Values estimated by a neural network for possibly hypothetical materials:

ML-r2SCAN+D3 run on glassy Ge7Si20Se65S8 (remark: a learned potential made the glass) finished: formation energy per atom = -0.30 eV atom⁻¹
ML-BEEF-vdW, on RPBE's structures run on Cr3Ti2O3 (space group P63/mcm), (10-10) surface finished: BEEF-vdW hydrogen adsorption energy E_ads = -0.64 eV
ML-r2SCAN+rVV10 run on Fm-3m NaCl (100) on a Fm-3m PbS (100) substrate, lattice match 3 (remark: this method failed a lab check) finished: work of separation (WoS) = 0.34 J m⁻²
ML-r2SCAN+rVV10 run on Cd1 Ge6 Te7 (space group P4_2mc) finished: effective mass of electrons = 0.221 m_e
ML-r²SCAN run on Ag6 As10 Au4 Cu5 Na15 (space group Pa-3) finished: effective mass of electrons = 0.33 m_e
ML-r²SCAN run on Ge1 Ti2(001) slab (space group I4/mmm) finished: surface energy = 1.61 J m⁻²
ML-r2SCAN+rVV10 with HSE06 band edges run on AgCd2InS4 (space group I-42m), Pt on In's site, in the growth that favours it most (remark: further charges may be stable) finished: midgap formation energy = 2.46 eV
ML-r2SCAN+rVV10 with HSE06 band edges run on C4H5O9Zn (space group P2_1/c), hydrogen vacancy (remark: further charges may be stable) finished: ε(+/0) − E_v = 1.34 eV
an ML model of the study of a defect (r2SCAN, against HSE06's band edges, with one trapped carrier's self-interaction removed) run on O6 Sn2 Zr1 (space group P-31m), carbon interstitial (remark: further charges may be stable) finished: E_form (mid-gap Fermi level, growth conditions favoring the defect) = 1.85 eV
ML-r²SCAN run on Zn2CdO3 (space group P-3m1) finished: ε(0) = 23.1
ML-r²SCAN run on PbF2 (lead difluoride) (space group Pnma) (remark: without LO-TO splitting) finished: highest phonon wavenumber at q = 0 (without LO–TO splitting) = 345 cm⁻¹
ML-r2SCAN+rVV10 with HSE06 band edges run on P4/mmm FePt (001)/I4/mmm KAgO (110) interface, lattice match 2 (remark: this method failed a lab check) finished: φ_Bn = 0.58 eV
ML-r²SCAN run on C12H10ClN3O4(01-1) slab (space group P-1) finished: surface energy = 0.06 J m⁻²
ML-r²SCAN run on Hg1 Li3 S6 Si1 Sm1 (space group P2_1/m) finished: shear modulus of elasticity = 21.2 GPa
ML-r2SCAN+rVV10, quasi-harmonic to first order run on Be1 Mg3 Te4 (space group P-4m2) finished: mean linear thermal expansion coefficient at 300 K from r2SCAN = 6.1 10⁻⁶/K
ML-r²SCAN run on Ag2 La4 Pd4 Sc2 Ti3 (space group P6_3mc) finished: ΔH_f = -0.42 eV atom⁻¹
ML-r²SCAN run on Al6 Ba4 O12 Se1(110) slab (space group I-43m) finished: IP = 3.72 eV
ML-r²SCAN run on Ag1 In6 K1 O14 Sr3 (space group P2_1/c) finished: predicted band gap = 1.06 eV
ML-r²SCAN run on Cu2MgSnSe4 (copper magnesium tin selenide) (space group P1), temp. 300 K finished: lattice thermal conductivity without isotope scattering = 4.4 W/m-K
ML-r2SCAN+rVV10 with HSE06 band edges run on P63mc BeO(11-20) on Pnma SrZrO3(001) finished: VBO (BeO relative to SrZrO3) = -0.28 eV
ML-r2SCAN+rVV10 run on Fm-3m CsH (100) on a Fm-3m SrSe (100) substrate (remark: this method failed a lab check) finished: work of separation (WoS) = 0.40 J m⁻²
ML-r2SCAN+rVV10 run on Fm-3m CdF2(110) on P-3m1 CaI2(0001) (remark: this method failed a lab check) finished: work of separation (WoS) = 0.29 J m⁻²
an ML model of a dielectric-dependent hybrid + SOC run on β-In0.5Ga1.5O3/β-Al0.5In0.25Ga1.25O3 on β-AlIn0.25Ga0.75O3(−201) (remark: this method failed a lab check) finished: CBO (β-Al0.5In0.25Ga1.25O3 relative to β-In0.5Ga1.5O3) = 0.45 eV
ML-r2SCAN+rVV10 run on Fm-3m K2SiF6(111) on F-43m AlP(110) (remark: this method failed a lab check) finished: work of separation (WoS) = 0.16 J m⁻²
ML-r2SCAN with HSE06 band edges run on ZrF4 (zirconium fluoride) (space group P2_1/c), fluorine interstitial (remark: further charges may be stable) finished: ε(+/0) − E_v = 1.48 eV
ML-r²SCAN run on Ir1 O4 Ti1(001) slab (space group Cmmm) finished: E_vac − E_F = 5.39 eV
ML-r²SCAN run on Fe1 Ga10 In1 U2(010) slab (space group Imm2) finished: surface energy = 0.96 J m⁻²
ML-r2SCAN+rVV10 run on In1 Na2 Sb1 Se4 (space group P2/m) finished: effective mass of electrons = 0.28 m_e
ML-RPBE run on S4 W3(10-11) slab (space group R-3) finished: DFT-RPBE OH adsorption energy = -0.11 eV
ML-r2SCAN+rVV10 run on glassy Ge17Si65Sb18 (remark: a learned potential made the glass) finished: tensile modulus = 80 GPa
ML-r²SCAN run on Ca2RhNbO6 (space group P63/mmc) (remark: without LO-TO splitting) finished: highest phonon wavenumber at q = 0 (without LO–TO splitting) = 829 cm⁻¹
ML-r²SCAN run on ordered Hf0.5Ti0.5Ag2(111) slab (space group P4/mmm) finished: E_vac − E_F = 4.02 eV